| Formula | Space group | Case | Method | Result |
|---|---|---|---|---|
| Sr₄RhSbO₈ | Cmmm | absolute temperature 300 K | ML-DFT-r2SCAN | κ-weighted median phonon relaxation time 2.47 ps |
| CaNi₂Hg₂ | C2/m | - | ML-DFT-r2SCAN | lowest of the three principal unscreened plasma energies 3.65 eV |
| K2MnP2S7 | P-1 | at 300 K | ML-DFT-r2SCAN | anharmonic phonon line width in % of frequency (heat-capacity-weighted average) 5.60 |
| TlTaO₄ | C2/m | - | ML-DFT-r2SCAN | Debye temperature from the first moment of the phonon density of states 636 K |